Output of a DFT surrogate

When the Zn0.125Cd0.875S0.875Te0.125/AlxGa1−xSb (x = 0.25) heterojunction, (001) orientation, at the in-plane lattice constant of GaSb is calculated with ML-HSE06+SOC (remark: this method failed a lab check), the electron barrier from the first layer into the second is 0.76 eV. When GaAs0.75Sb0.25/Al0.4375Ga0.5625As0.5Sb0.5 on GaSb(001) is calculated with ML-HSE06+SOC (remark: this method failed a lab check), the electron barrier from the first layer into the second is 0.63 eV.